Machine-learning estimates, not calculations

compound; functional; remark; work of separation W_sep [J/m^2]
P4/mbm Ta3B2(100) on Pm-3m MgAu(110); ML-predicted r2SCAN+rVV10; -; 2.74
AuCu3-type TmIn3(110)/rhombohedral RbHoSe2(10-14); ML-predicted r2SCAN+rVV10; this method failed a lab check: work of separation; 0.93
R-3m HgIn(11-20) on Fm-3m SrS(100); ML-predicted r2SCAN+rVV10; this method failed a lab check: work of separation; 0.57
tetragonal CrO2(101)/hexagonal Ta3AlC2(0001); ML-predicted r2SCAN+rVV10; -; 4.11
MoSi2-type TaNi2(001)/SiC(100) (F-43m); ML-predicted r2SCAN+rVV10; this method failed a lab check: work of separation; 6.72
orthorhombic Ni3B(011)/tetragonal Sr3Ti2O7(001); ML-predicted r2SCAN+rVV10; this method failed a lab check: work of separation; 1.75
Pb(001) on VB(101) (CrB structure); ML-predicted r2SCAN+rVV10; this method has passed no lab check, and failed one on pairs that react; 1.69
cubic ZrRu(110)/orthorhombic NiGe(001); ML-predicted r2SCAN+rVV10; -; 3.54
trigonal Ta2C(10-10)/α-Mg3Sb2(01-11); ML-predicted r2SCAN+rVV10; this method failed a lab check: work of separation; 2.43
Ce(111)/HfSi2(111) (C49 structure) interface; ML-predicted r2SCAN+rVV10; this method has passed no lab check, and failed one on pairs that react; 3.06
I4/mmm Hf3Te2(001) on Pnnm FeAs2(101); ML-predicted r2SCAN+rVV10; this method failed a lab check: work of separation; 0.51
tetragonal YSi2(001)/chalcopyrite CuInTe2(001); ML-predicted r2SCAN+rVV10; this method failed a lab check: work of separation; 1.19
Ir(111)/ScN(001) (rock salt structure) interface; ML-predicted r2SCAN+rVV10; this method failed its lab check; 2.17
hexagonal C(0001)/η′-Cu6Sn5(110); ML-predicted r2SCAN+rVV10; -; 0.42
cubic MgPd(110)/α-Ti3AlC2(0001); ML-predicted r2SCAN+rVV10; -; 3.31
P-3m1 Ni2In3(01-11) on Pm-3m RbCaF3(110); ML-predicted r2SCAN+rVV10; this method failed a lab check: work of separation; 0.57